Estimates for ideal, clean interfaces

## I-4 Cu2ZnSnS4(100) on P42/nmc ZrO2(100)
estimated r2SCAN+rVV10 results
work of separation: 0.46 J/m²

## orthorhombic IrSi(101)/hexagonal Zr₂InN(0001) junction
estimated r2SCAN+rVV10 results
work of separation: 4.64 J/m²

## tetragonal Ta₃B₂(100)/cubic Mo₃Ge(100) junction
estimated r2SCAN+rVV10 results
work of separation: 4.86 J/m²

## hexagonal AuSn(101̄1)/tetragonal Cu₂CdGeTe₄(001) junction
estimated r2SCAN+rVV10 results
remark: this method failed a lab check: work of separation
work of separation: 0.84 J/m²

## F-43m AlAs(100) on P-4m2 AlInAs2(001) [zincblende (100)]
estimated r2SCAN+rVV10 results
work of separation: 1.56 J/m²

## cubic Ta(100)/hexagonal ZrTe(112̄0) junction
estimated r2SCAN+rVV10 results
work of separation: 2.64 J/m²

## cubic Ir(100)/cubic Pd(111) junction
estimated r2SCAN+rVV10 results
work of separation: 4.7 J/m²

## tetragonal CoPt(001)/orthorhombic YSi(001) junction
estimated r2SCAN+rVV10 results
work of separation: 3.51 J/m²